Learned estimates of DFT results for real and hypothetical materials (not simulated directly).

Calculations on TaAsPF13 in Cmc21 with ML-HSE06 hybrid DFT yield a predicted energy band gap of 7.04 eV.
With ML-HSE06 hybrid DFT, we obtain for Cs$_2$S (cesium sulfide) in P6$_3$/mmc a predicted energy band gap of 3.06 eV.